Estimates, from a fitted model

For each compound: ML-estimated lattice constant c [Angstrom]; ML-estimated volume per atom [Å³]; ML-estimated thermal conductivity [W/(m K)]
I4/m HoMn$_{4}$: 5.09 15.9 4.44
R$\bar{3}$m Sb$_{2}$Te$_{1.8}$Se$_{1.2}$: 30.47 30 1.05
P6/mmm Tm$_{0.9}$Fe$_{6}$Sn$_{5.5}$Al$_{0.5}$: 9.52 16.7 5.6
P6$_{3}$mc Cd$_{0.8}$Ni$_{0.2}$S: 9.10 23 2.50
R$\bar{3}$m Lu$_{2}$O$_{18}$Sr$_{6}$W$_{3}$: 15.96 13.5 1.86
P$\bar{3}$m1 Lu$_{2}$GeI$_{2}$: 15.42 32 1.47
P-421m La2Be2GeTe7: 7.07 30 1.01
P6$_{3}$/m H$_{3}$Pb$_{5}$BrO$_{12}$: 6.67 14.3 1.01
P6$_{3}$/mmc DyGa$_{3}$C$_{3}$: 17.90 13.2 8.9
P4/nmm ZrVTe: 8.44 21 6.7
P$\bar{6}$2m Eu$_{2}$Cu$_{4}$As$_{3}$: 7.92 18.3 7.7
I4/mmm EuPt$_{5}$Al: 8.59 17.0 18.5
I4$_{1}$/amd PbAu$_{2}$O$_{2}$: 9.80 17.5 1.29
P4/mbm Tm$_{2}$Te$_{2}$Sn: 8.74 29 7.9
P$\bar{4}$2$_{1}$m Ce$_{2}$Be$_{2}$GeO$_{7}$: 5.23 12.0 3.49
P321 Ca$_{3}$VFe$_{3}$Ge$_{2}$O$_{14}$: 5.28 12.5 1.83
P42/mnm CsAg5S3: 4.806 23 0.231
P$\bar{6}$2m SrMgPd: 6.54 25 35.0
P42/mnm Hf2Si2Sn: 6.04 18.2 17.1
I4/mmm Sr$_{2}$CaN$_{2}$: 10.72 21 2.45
R$\bar{3}$m Ti$_{2.7}$Zr$_{1.3}$N$_{2.48}$: 18.82 12.5 26.0
P-62m YbCoSb: 4.651 19.8 2.81
P4/nmm BaAu2As2: 10.42 23 8.8
P4/nmm SrP$_{2}$Sn$_{2}$: 18.32 26 2.72
R$\bar{3}$m YB$_{2}$C: 10.36 11.0 38.7
Co2 Ho1 P2 (I4/mmm): 9.20 13.8 24.0
P63/mmc EuPIr: 9.09 20 7.1
R$\bar{3}$m InHg$_{0.4}$Pb$_{0.6}$: 10.47 27 26.6
R-3 KAgF6: 8.28 14.6 1.45
R$\bar{3}$ CaZnC$_{1.9}$Se$_{0.1}$O$_{6}$: 18.58 10.8 2.92
P4/mmm RbSr$_{1.6}$Mn$_{0.4}$Nb$_{3}$O$_{10}$: 16.11 14.1 1.65
P41212 NaCoAs2HClO7: 10.96 13.0 1.81